Estimated by a model fitted to DFT

Bi₂Te₃(0001) [R-3m] with a ZrS₂(0001) [P-3m1] overlayer | ML-estimated r2SCAN+rVV10 | work of separation W_sep 0.23 J/m²